Surrogate-model predictions

We ran surrogate r²SCAN+rVV10 on Ir₄Si₅ (100) [P2₁/m]/ZrO₂ (101) [P4₂/nmc] (remark: this method failed a lab check: work of separation) and found that its work of separation is 1.66 J/m^2.
When Ag₂F (101̄0) [P3̄m1]/NaMgF₃ (001) [Pnma] is calculated with surrogate r²SCAN+rVV10 (remark: this method failed a lab check: work of separation), the work of separation is 0.91 J/m^2.
We ran surrogate r²SCAN+rVV10 on Ge₂As₂Te₅ (0001) [P3̄m1]/SiO₂ (100) [P4₁2₁2] and found that its work of separation is 0.83 J/m^2.
We ran surrogate r²SCAN+rVV10 on P6222 NbGe2(10-10) on Cmc21 Sr2Nb2O7(010) (remark: this method failed a lab check: work of separation) and found that its work of separation is 1.08 J/m^2.